titanium tin oxide (TiSn$_{3}$O$_{8}$) (space group No. 10) by ML-r²SCAN -> formation energy per atom -2.22 eV atom⁻¹
sodium silver indium fluoride (Na$_{11}$AgIn$_{4}$F$_{24}$) (space group No. 146) by ML-r²SCAN -> high-frequency relative permittivity 2.03
intermetallic Cr$_{4}$Ru$_{7}$ (space group No. 115) by ML-r2SCAN+rVV10 -> formation energy per atom 0.09 eV atom⁻¹
amorphous 88.3MgO·8.4Ta$_{2}$O$_{5}$·3.4Al$_{2}$O$_{3}$ by ML-r2SCAN+rVV10 (remark: a learned potential made the glass) -> E$_{form}$ -2.98 eV atom⁻¹
Ca3GaSnAsSe5 (space group C2/c), temperature: 300 by ML-r2SCAN+rVV10 -> average LTC at room temperature excluding isotope scattering, from r2SCAN Boltzmann transport calculations 1.01 W/m·K
Ga$_{0.9375}$Al$_{0.0625}$Sb/In$_{0.25}$Ga$_{0.75}$As$_{0.3125}$Sb$_{0.6875}$ heterostructure grown on InP(001) by ML-HSE06 + spin-orbit coupling (remark: this method failed a lab check) -> valence band offset E$_{v}$(Al$_{0.0625}$Ga$_{0.9375}$Sb) − E$_{v}$(In$_{0.25}$Ga$_{0.75}$As$_{0.3125}$Sb$_{0.6875}$) 0.14 eV
V$_{5}$Si$_{3}$–GaN(000$\bar{1}$) interface by ML-r2SCAN with HSE06 band edges (remark: this method failed a lab check) -> n-type barrier height 0.61 eV
intermetallic MgNb$_{3}$Ru$_{4}$ (space group No. 139) by ML-r²SCAN -> electrical resistivity at 300 K 57 μΩ-cm
cesium gallium sulfide (Cs$_{2}$GaS$_{3}$) (space group No. 12) by ML-HSE06 -> high-frequency relative permittivity 3.45
Cd impurity in Al at T = 450 K by ML-r²SCAN -> GB segregation free energy -0.39 eV
Na2Rh12Ge7 (space group P-6), (20-21) surface by ML-RPBE -> RPBE adsorption energy of Cl -1.26 eV
orthorhombic Pd$_{7}$Se$_{4}$(100)/tetragonal Ga$_{2}$AsP(100) [zincblende (110)] interface by ML-r2SCAN+rVV10 with HSE06 band edges (remark: this method failed a lab check) -> n-type barrier height 1.18 eV